Surrogate-model predictions

cubic Ta3Al2C(100) deposited on body-centered tetragonal In(101) by ML-r²SCAN+rVV10 => work of separation 2.43 J/m²
NaCl-type LuN(100) deposited on monoclinic Pb2O3(10-1) by ML-r²SCAN+rVV10 => work of separation 1.78 J/m²
Immm Rb2PtS2(001) on Fm-3m ScN(100) by ML-r²SCAN+rVV10 => work of separation 0.31 J/m²
orthorhombic SrCaSn(100) deposited on trigonal SrSb2O6(11-20) by ML-r²SCAN+rVV10 => work of separation 1.98 J/m²
I41/amd Sn(100) on P4/mmm MnPt(110) by ML-r²SCAN+rVV10 => work of separation 2.4 J/m²
β-MoTe2(001) deposited on tetragonal Ti5Se4(100) by ML-r²SCAN+rVV10 => work of separation 0.37 J/m²
AlB2-type ThNi2(0001) deposited on TiO2(110) [P4_2/mnm] by ML-r²SCAN+rVV10 (remark: this method failed a lab check: work of separation) => work of separation 2.42 J/m²
orthorhombic ScSi(010) deposited on L12 CuAu3(110) by ML-r²SCAN+rVV10 => work of separation 3.11 J/m²